Neither calculated nor measured, every value below is a machine-learned model's estimate of what the named method would find. Some random noise has been added.

Result for substitutional Mo on the Hf site and the Te-on-O substitution side by side in monoclinic HfO2, estimated HSE06 level, defect-pair binding energy (all species neutral, positive for attraction): 1.8 eV.
Evaluating the neutral-state binding energy for the Sb_S substitutional defect and a single O atom replacing S side by side in monolayer WS2 with estimated HSE06 gives -0.1 eV.
Question: For the CaSi/Ge(110) heterointerface hosting an extra Ni atom between lattice sites (remark: an idealized interface), what is the segregation energy per atom (most stable interface position minus a position inside the semiconductor) in estimated r2SCAN? Answer: about -0.6 eV.
The estimated HSE06 value of the defect-pair binding energy for θ-Al2O3 containing one Se atom in place of a host O atom and Te substituting for O as nearest neighbours (remark: all defects neutral) is -1.2 eV.
The short answer is that the estimated HSE06 pair binding energy for a single H interstitial immediately neighbouring the Bi_Hf substitutional defect in monoclinic HfO2 (remark: all defects neutral) is 2.0 eV.
If estimated r2SCAN+rVV10 is used for TiAl(101) in contact with CaZrO3(001) (orthorhombic perovskite structure) across an interface containing a sheet density of 9.8e14 N atoms per cm² (remark: this method failed a lab check: a work of adhesion's change between two substrates), the resulting impurity-modified work of separation is 1.8 J/m2.
The value we adopt for the estimated r2SCAN interfacial dopant segregation energy of Zn at an interstitial site sitting between the Zr2Cu (relaxed from COD 1524981) film and the Si(001) surface (remark: an idealized interface) is -2.78 eV.
Note that the estimated r2SCAN interface segregation energy (referenced to the dopant inside the semiconductor, negative if the best interface site attracts it) for Sc at an interstitial site where PdGe (MnP type) meets Si(001) (remark: an idealized interface) is -2.4 eV.
System: monolayer MoS2 containing the N adatom and Zr substituting for Mo as nearest neighbours (remark: all defects neutral); functional: estimated HSE06; pairwise binding energy: about 1.62 eV.
In the case of the nearest-neighbour configuration of one P atom in place of a host O atom and a single Mn interstitial in Y2O3, the binding energy (energy released when two neutral defects form a neutral pair) from estimated HSE06 is about 3.8 eV.
Estimated HSE06 pairwise binding energy for Ge on the Zn sublattice with the Pd_i defect as its nearest neighbour in ZnS (remark: all defects neutral): about 2.1 eV.
Going by estimated HSE06, the pairing energy (isolated neutral defects minus neutral pair, positive if bound) for a defect pair in BN (F-43m) with the V_B defect next to substitutional Fe on the B site should be 2.34 eV.
If you need the binding energy (separated minus paired, all defects neutral) for the first-neighbour pair formed by the Cr-on-Si substitution and the Co_i defect in silicon, estimated HSE06 gives 1.7 eV.
Using estimated HSE06, we find that the neutral-pair binding energy for 3C-SiC with the Te-on-C substitution sitting right next to an extra Hf atom between lattice sites is about -0.7 eV.
For a layer of Sr(001) on a substrate of Zr-ended aluminium diboride-type ZrB2(0001) with F at a dose of 7.7e14 cm^-2 sandwiched between them (remark: not checked against measurements), the film-substrate work of separation (including relaxation, with the impurity remaining on the surface where it is more stable) expected from estimated r2SCAN is 0.98 J/m2.
The defect-pair binding energy obtained with estimated HSE06 for Bi at a site normally held by Ge and an extra Pt atom between lattice sites side by side in germanium (remark: all defects neutral) is about 0.5 eV.
Estimated neutral binding energy (referenced to the two isolated neutral defects, positive if pairing is favoured) for a pair of adjacent defects in GeO2 (P42/mnm) comprising the O monovacancy and the Na_i defect (estimated HSE06): about 1.30 eV.
